Estimates, from a fitted model

Each compound, then its ML-estimated forbidden gap [electron volts]
AuBaSeF 2.3
Nb2CdGePb2S10 1.9
orthorhombic Ti0.2V0.8ClO (Pmmn, no. 59) 1.7
Mg0.1Co0.9O 3.0
Ba0.6Ca0.4BrI 5.1
copper strontium tin selenide 1.6
Li3Sc(VO4)2 (C2/m) 3.3
ZnSi0.95Hf0.05N2 4.4
La1.7Lu0.3Co2Se2O3 1.4
Gd3AlWO9 4.1
Co0.05Cd0.95S 2.5
BH6CN3Cl4 5.1
Ag2Ba3Ge2Se8 1.9
BaTbCsSe3 2.8
orthorhombic K2MoS1.6O2.4 (Pnma, no. 62) 3.0
Cd0.03In0.96Te0.04As0.97 0.55
Na2SrSn0.5Ge0.5S4 3.3
Ti0.9Sn0.1S2 0.69
SnNd2Li2Se6 1.6
In3BeYbS7 1.8
Os2Nd2O7 0.15
AsSCl 2.7
La2BAs3O12 5.6
Cd0.99Ga0.01O 2.5